Estimates from a network trained on simulations for known or invented materials:

According to ML-r²SCAN+rVV10, amorphous Ge-Se-In (42 at.% Se and 10 at.% In, balance Ge) (remark: a learned potential made the glass) has a Young's modulus of 41.0 GPa.

According to ML-r²SCAN+rVV10, VNi3 (112) on top of MoN (11-20) (remark: this method failed a lab check) has a work of separation of 4.34 J/m².

At the ML-r²SCAN on a learned potential's paths level, vanadium vacancy (Va_{V}) diffusion in V3TiC4 (space group I4/mmm) (path: the easiest) shows a migration barrier of 3.24 eV.

According to ML-DFT (r2SCAN), a-SiO2/(Sr,Zr)O_x/a-HfO2 (Sr:Zr = 75:25 in the interlayer) (remark: a learned potential made the glass; this method failed a lab check; the HfO2 is largely crystalline) has a threshold shift of -0.946 V.

At the ML-r²SCAN+rVV10 with HSE06 band edges level, 1L α-In2Se3 (octahedral In down) contacted by Au (111) (remark: this method failed a lab check) shows an electron barrier of -0.43 eV.

At the ML-r²SCAN+rVV10 level, amorphous Ta-Hf-Sb (17 at.% Hf and 4 at.% Sb, balance Ta) (remark: a learned potential made the glass) shows a density of 15.06 g/cm³.

According to ML-hybrid DFT (HSE06), interstitial Li in Mo2Se4(P2Se7) (space group Pnma) (remark: further charges may be stable) has a transition level above valence band (+1/0) of 1.54 eV.

At the ML-r²SCAN with HSE06's shift level, amorphous As30Te32Ge38 (remark: a learned potential made the glass; this method failed a lab check) shows a predicted Tauc gap of 0.47 eV.